Surrogate-model predictions

We ran ML-estimated HSE06 on a nearest-neighbor pair of an extra, interstitial H atom and Lu substituting for Zr in Hf0.5Zr0.5O2 in hafnia's polar orthorhombic form, with Hf and Zr in alternate (001) planes (remark: shallow levels aren't counted) and found that its transition level above valence band (+1/0) is 0.46 eV. We ran ML-estimated HSE06 on the nearest-neighbour configuration of one Mo atom in place of a host Hf atom and S at a site normally held by O in monoclinic HfO2 (remark: shallow levels aren't counted) and found that its ε(+2/+1) above the valence band maximum is 2.58 eV. We ran ML-predicted HSE06 on the Li_Al-Te_N pair in wurtzite AlN (remark: shallow levels aren't counted) and found that its ε(+4/+3) − E_V is 0.49 eV. We ran ML-predicted HSE06 on the P_O-Si_i pair in α-quartz SiO2 (remark: shallow levels aren't counted) and found that its ε(+1/-1) above the valence band maximum is 6.03 eV. When a single Te atom replacing O and Cu at an interstitial site side by side in β-Ga2O3 is calculated with ML-estimated HSE06 (remark: shallow levels aren't counted), the position of the +2/+1 level above the VBM is 1.92 eV. When a vacancy of N next to interstitial Be in wurtzite GaN is calculated with surrogate HSE06 (remark: shallow levels aren't counted), the location of ε(+3/+1) above the valence band edge is 1.56 eV. When Y at a site normally held by Al and W at a site normally held by Al on neighbouring sites in sapphire (Al2O3) is calculated with estimated HSE06 (remark: shallow levels aren't counted), the E(-2/-3) − E_VBM is 7.74 eV. When the Li_i-N_i complex in diamond cubic Si [Fd-3m] is calculated with ML-predicted HSE06 (remark: shallow levels aren't counted), the transition level above valence band (+1/0) is 0.17 eV. When a nearest-neighbor pair of a H interstitial and P on the O site in cubic Sc2O3 is calculated with surrogate HSE06 (remark: shallow levels aren't counted), the +8/+6 thermodynamic level (from VBM) is 0.69 eV. We ran estimated HSE06 on O on As's site next to interstitial Na in cubic BAs [F-43m] (remark: shallow levels aren't counted) and found that its ε(+1/0) above the valence band maximum is 0.56 eV. When a carbon atom at an interstitial site beside substitutional tellurium on the carbon sublattice in 4H-SiC is calculated with ML-HSE06 (remark: shallow levels aren't counted), the location of ε(0/-1) above the valence band edge is 3.12 eV. When the first-neighbour pair formed by O occupying one La site and a vacancy left by a missing O atom in rhombohedral LaAlO3 [R-3c] is calculated with ML-predicted HSE06 (remark: shallow levels aren't counted), the 0/-1 thermodynamic level (from VBM) is 3.13 eV. When one Mg atom in place of a host Si atom and a single C atom replacing N side by side in β-Si3N4 is calculated with ML-predicted HSE06 (remark: shallow levels aren't counted), the transition level above valence band (-1/-2) is 2.71 eV. When a vacancy of P next to interstitial Fe in zinc-blende InP [F-43m] is calculated with estimated HSE06 (remark: shallow levels aren't counted), the 0/-1 thermodynamic level (from VBM) is 1.28 eV. When the nearest-neighbour pair of substitutional Se on the Te site and the C_Te substitutional defect in zinc-blende CdTe [F-43m] is calculated with ML-HSE06 (remark: shallow levels aren't counted), the location of ε(0/-2) above the valence band edge is 0.51 eV. When a lithium atom occupying a magnesium site next to a tellurium atom occupying an oxygen site in MgO [Fm-3m] is calculated with ML-HSE06 (remark: shallow levels aren't counted), the +1/0 charge-state transition energy above the VBM is 1.91 eV. We ran surrogate HSE06 on B on N's site next to Mo on B's site in h-BN [P63/mmc] (remark: shallow levels aren't counted) and found that its ε(+1/0) − E_V is 2.94 eV. When one C atom in place of a host Zr atom as a nearest neighbour of one K atom in an interstitial position in monoclinic ZrO2 is calculated with ML-HSE06 (remark: shallow levels aren't counted), the E(-1/-3) − E_VBM is 4.47 eV. When a single La atom replacing In next to the Sn_In substitutional defect in c-In2O3 is calculated with ML-estimated HSE06 (remark: shallow levels aren't counted), the transition level above valence band (+2/+1) is 0.14 eV. When La on Mo's site next to W on Mo's site in 2H-MoS2 is calculated with ML-HSE06 (remark: shallow levels aren't counted), the thermodynamic 0/-1 level above the valence band is 0.29 eV. When In on Hf's site next to La on Hf's site in HfSiO4 [I41/amd] is calculated with ML-estimated HSE06 (remark: shallow levels aren't counted), the +1/0 level, VBM-referenced is 0.16 eV. When the first-neighbour pair formed by the Ga_O substitutional defect and As substituting for O in hexagonal La2O3 is calculated with ML-predicted HSE06 (remark: shallow levels aren't counted), the thermodynamic charge transition level (+6/+4) from the valence band is 1.63 eV. We ran estimated HSE06 on an interstitial F atom paired with Cl substituting for Sb at nearest-neighbour distance in zinc-blende GaSb (remark: shallow levels aren't counted) and found that its thermodynamic +1/-1 level above the valence band is 0.63 eV. We ran ML-predicted HSE06 on Y substituting for Ca beside Se substituting for F in alpha-CaF2 (remark: shallow levels aren't counted) and found that its transition level above valence band (0/-2) is 9.14 eV.